Surrogate-model predictions

{"compound": "monoclinic HfO2", "system": "extra, interstitial cobalt atom beside scandium replacing a hafnium atom", "method": "surrogate HSE06", "pair binding energy (Sc_Hf(-1) + Co_i(+3) → Sc_Hf–Co_i(+2)) [eV]": 1.16}